Estimates from a network trained on simulations for known or invented materials (not simulated directly)

formula & space group & functional & transverse speed of sound [km/s] \\
\hline
CaAgVO4 & P21/m & ML-r²SCAN & 2.2 \\
Mg$_6$Cd$_2$SeS$_7$ & P3m1 & ML-r²SCAN+rVV10 & 2.5 \\
LaCu$_4$In$_3$ intermetallic & R$\bar{3}$m & ML-r²SCAN & 2.0 \\
YInPdZn intermetallic & I$\bar{4}$m2 & ML-r²SCAN & 1.9 \\
Pm2ZnSi & C2/m & ML-r²SCAN & 2.4 \\
CsYS$_2$ (cesium yttrium sulfide) & Fd$\bar{3}$m & ML-r²SCAN+rVV10 & 2.7 \\
YPdGa$_4$ intermetallic & Cmcm & ML-r²SCAN & 2.4 \\
Ti$_3$VGa$_2$ intermetallic & P4/mmm & ML-r²SCAN & 3.0 \\
Ta$_{18}$TiPd$_4$S$_{13}$ (tantalum titanium palladium sulfide) & R$\bar{3}$m & ML-r²SCAN & 2.3 \\
Ba$_3$SrMg$_7$ZnAu$_2$ & P4/mmm & ML-r²SCAN & 1.8 \\
K$_2$GeO$_3$ & P2$_1$/c & ML-r²SCAN & 2.5 \\
MgSi$_7$N$_{10}$ & P1 & ML-r²SCAN & 6.2 \\
Ti$_3$Al$_{10}$V$_2$PdRh$_4$ & Cm & ML-r²SCAN & 3.7 \\
Na2SnTe3 & C2/c & ML-r²SCAN & 1.6 \\
AsAl$_5$ & Cmmm & ML-r²SCAN & 2.9 \\
Sr$_2$CuAl$_7$ intermetallic & P4mm & ML-r²SCAN & 3.6 \\
WNiPtCu intermetallic & I$\bar{4}$m2 & ML-r²SCAN & 2.5 \\
LaNi$_4$Pd intermetallic & Cmmm & ML-r²SCAN & 2.6 \\
Sr$_2$Au$_6$AlGa intermetallic & R$\bar{3}$m & ML-r²SCAN & 1.4 \\
Mg$_4$Ni$_2$N (magnesium nickel nitride) & C2/m & ML-r²SCAN & 3.2 \\
Ba$_2$GeSiN$_4$ & I$\bar{4}$ & ML-r²SCAN & 3.0 \\
CrSb$_3$Au$_2$ & P4/mmm & ML-r²SCAN & 1.4 \\
TlTiAs3S6 & P31c & ML-r²SCAN & 1.7 \\
NNbSn & P6$_3$/mmc & ML-r²SCAN+rVV10 & 2.7 \\
BaSc$_5$Bi$_2$ intermetallic & Immm & ML-r²SCAN & 2.2 \\
Sr$_5$Fe$_4$WS$_{15}$ (strontium iron tungsten sulfide) & C2/m & ML-r²SCAN+U & 2.3 \\
Mg$_3$PdC (magnesium palladium carbide) & Pm$\bar{3}$m & ML-r²SCAN & 3.5 \\
Ti$_{12}$Sn$_3$Hg$_2$Bi$_4$Sb$_3$ & P2/m & ML-r²SCAN & 2.2 \\
Ba2Ni2Ga & C2/c & ML-r²SCAN & 1.5 \\
SrLa$_3$Zn$_4$Ni$_4$ intermetallic & Imma & ML-r²SCAN & 1.7 \\
Ac$_3$La$_6$SbAs$_2$I$_9$ & Pmmn & ML-r²SCAN+rVV10 & 1.7 \\
Ca$_6$Fe$_3$RhO$_{12}$ (calcium iron rhodium oxide) & P$\bar{1}$ & ML-r²SCAN+U & 3.8 \\